Machine-learning estimates, not calculations

diamond-cubic Ge (space group Fd-3m), Se on Ge's site next to interstitial Li by surrogate HSE06 => binding energy (positive if they attract) (Se_Ge(+2) + Li_i(+1) + 2 e⁻ → Se_Ge–Li_i(+1)) 0.16 eV
GaAs (gallium arsenide), Al–N defect pair (Al_Ga–N_i) by ML-estimated HSE06 => binding energy (positive if they attract) (Al_Ga(0) + N_i(+1) → Al_Ga–N_i(+1)) 0.33 eV
bixbyite indium oxide (space group Ia-3, no. 206), Na–O defect pair (Na_i–O_i) by estimated HSE06 => binding energy (positive if they attract) (Fermi level at mid-gap) 0.28 eV
baddeleyite-type hafnium oxide, F–Mn defect pair (F_O–Mn_Hf) by ML-predicted HSE06 => binding energy (positive if they attract) (between neutral defects) 4.18 eV
diamond cubic Si (space group Fd-3m), Zn on Si's site next to interstitial Fe by ML-HSE06 => binding energy (positive if they attract) (Fermi level at the valence band's top) 1.13 eV
InP (indium phosphide), La–Sc defect pair (La_In–Sc_In) by estimated HSE06 => binding energy (positive if they attract) (Fermi level at mid-gap) 0.02 eV
wurtzite AlN (space group P63mc), Hf on Al's site next to I on N's site by ML-estimated HSE06 => binding energy (positive if they attract) (between neutral defects) 1.13 eV
low quartz (silica), Cu–F defect pair (Cu_Si–F_i) by surrogate HSE06 => binding energy (positive if they attract) (Cu_Si(-1) + F_i(-1) → Cu_Si–F_i(-2)) 0.31 eV
ZnO (zinc oxide), P–O defect pair (P_Zn–O_i) by estimated HSE06 => binding energy (positive if they attract) (between neutral defects) 0.91 eV
GaN (gallium nitride), substitutional Ge impurity at the Ga site paired with a vanadium interstitial defect by surrogate HSE06 => binding energy (positive if they attract) (Ge_Ga(+1) + vanadium_i(0) → Ge_Ga–vanadium_i(+1)) 0.19 eV
zinc-blende Si0.5Ge0.5, Al–P defect pair (Al_Si–P_Ge), ordered alloy structure by estimated HSE06 => binding energy (positive if they attract) (between neutral defects) 1.83 eV
β-gallium oxide (space group C2/m, no. 12), Si–Zr defect pair (Si_O–Zr_Ga) by ML-HSE06 => binding energy (positive if they attract) (Si_O(+4) + Zr_Ga(+1) → Si_O–Zr_Ga(+5)) -1.5 eV
h-boron nitride, Ba–Mn defect pair (Ba_B–Mn_B) by ML-estimated HSE06 => binding energy (positive if they attract) (Fermi level at mid-gap) 1.03 eV
4H-silicon carbide (space group P6_3mc, no. 186), Al–Cl defect pair (Al_Si–Cl_C) by estimated HSE06 => binding energy (positive if they attract) (between neutral defects) 3.68 eV
CuAu-I ordered InGaAs2 (space group P-4m2), F on As's site next to interstitial F, an ordered alloy by ML-estimated HSE06 => binding energy (positive if they attract) (F_As(+2) + F_i(-1) → F_As–F_i(+1)) 1.91 eV
InGaZnO4 (IGZO) (space group P2/m, no. 10), La–W defect pair (La_Ga–W_In), ordered alloy structure by ML-HSE06 => binding energy (positive if they attract) (La_Ga(0) + W_In(+3) → La_Ga–W_In(+3)) 0.21 eV